Estimates from a network trained on simulations for real and hypothetical materials.

LuTi2PPb8O18 (P-1, #2) by ML-r²SCAN+rVV10 -> heat of formation -2.10 eV per atom
Er6Zn11Cu18Si3Ni (P3, #143) by ML-r²SCAN -> heat of formation -0.32 eV per atom
NiRuNb11 (C2/m) by ML-r²SCAN -> heat of formation -0.08 eV per atom
Ba3MgIn2O (Cmmm, #65) by ML-r²SCAN+rVV10 -> heat of formation -1.11 eV per atom